Calculated results with some random noise added

crystal; symmetry; case; theory; remark; result
hexagonal GeO2; -; Si_Ge–Y_Ge; approximate HSE06; Si_Ge–Y_Ge can rearrange into a lower defect; acceptor level (0/−) above Ev 1.82 eV
m-ZrO2; -; Sr_Zr–V_O; approximate HSE06; at or just beyond a band edge in HSE06; triple acceptor level (2−/3−) above Ev 4.78 eV
monoclinic HfO2; P21/c; C on O's site next to Y on Hf's site; approximate HSE06; -; pair binding energy for C_O^2- + Y_Hf^- → (C_O-Y_Hf)^3- (> 0 is attractive) -0.88 eV
wurtzite GaN; -; Cd_Ga–Si_Ga; approximate HSE06; -; pair binding energy for Cd_Ga^0 + Si_Ga^+ → (Cd_Ga-Si_Ga)^+ (> 0 is attractive) 0.27 eV